A fitted model's guesses for materials that may not exist

the Li5Mg(111) surface (Amm2) was studied in ML-r2SCAN+rVV10, where its electron work function equals 3.27 eV.
a Sn0.125Ge0.875/Si0.6875Ge0.25Sn0.0625 heterostructure, (001) orientation, at the in-plane lattice constant of Si0.59Ge0.41 was studied in ML-HSE06 with spin–orbit coupling (remark: this method failed a lab check), where its Ec(Si0.6875Ge0.25Sn0.0625) - Ec(Ge0.875Sn0.125) equals -0.20 eV.
Within ML-r2SCAN meta-GGA, amorphous Si58Ca29Na13 oxide (remark: a learned potential made the glass) is found to have a dielectric constant κ (static) of 7.14.
the hexagonal TaB2(10-12)/orthorhombic InS(101) interface was studied in ML-r2SCAN+rVV10 (remark: this method failed a lab check), where its work of separation equals 2.49 J m⁻².
Within ML-r2SCAN meta-GGA, ScMg2Pt (Cmcm) is found to have an estimated energy band gap of 0.00 eV.
Within ML-HSE06 hybrid DFT, Co2Mn3Cr(AsO4)6 (P1) is found to have an estimated energy band gap of 2.17 eV.
CuZn/AlN(0001) was studied in ML-r2SCAN with HSE06 band edges (remark: this method failed a lab check), where its Schottky barrier Φn equals 2.40 eV.
Al27CdGa11Fe7As16Pb (C2) was studied in ML-r2SCAN meta-GGA, where its hole effective mass mp* equals 2.06 mₑ.
Within ML-r2SCAN meta-GGA, the (0001) surface of LuLi3Cl6 (R-3) is found to have an ionization potential of 8.01 eV.
In0.375Ga0.625As/In0.3125Ga0.6875Sb on In0.25Ga0.75As(001) was studied in ML-HSE06 with spin–orbit coupling (remark: this method failed a lab check), where its Ev(In0.375Ga0.625As) - Ev(In0.3125Ga0.6875Sb) equals -1.06 eV.
Cs2SrCo3F12 (P21) was studied in ML-r2SCAN+U, where its electron effective mass equals 32 mₑ.
the NdIn9Ga4(112) surface (I4/mcm) was studied in ML-r2SCAN meta-GGA, where its γ_surf equals 0.52 J m⁻².
Within ML-r2SCAN+rVV10, SbO(OH) (P21) is found to have an estimated energy band gap of 3.39 eV.
Within ML-r2SCAN meta-GGA, the Ga2SiS4F2(010) surface (Pc) is found to have a γ_surf of 0.29 J m⁻².
Si26.6B13.1O35.6N24.7 glass was studied in ML-r2SCAN+rVV10 (remark: a learned potential made the glass), where its density (d) equals 2.37 g/cm^3.
aluminum containing dissolved manganese at 800 kelvin was studied in ML-r2SCAN meta-GGA, where its Gibbs free energy of grain boundary segregation equals -0.09 eV.